At the ML-r²SCAN+rVV10 on a learned potential's paths level, V_Ni migration in Gd2Ni2O7 in Fd-3m, no. 227 (ion charge: 2, path: the easiest) shows a migration barrier of 2.33 eV.
At the ML-HSE06 on a learned potential's paths level, Hg migration by the interstitial mechanism in Hg2Sb2AsP3 in C2 (charge: 2, path: the easiest) shows a migration barrier of 0.46 eV.
At the ML-HSE06 on a learned potential's paths level, V_As migration in Si2GaAs in I-42d, no. 122 (path: the easiest) shows a migration barrier of 2.18 eV.
According to ML-r²SCAN on a learned potential's paths, Ca diffusing interstitially in Ca6In2O in Fm-3m, no. 225 (path: the easiest) has a migration barrier of 0.13 eV.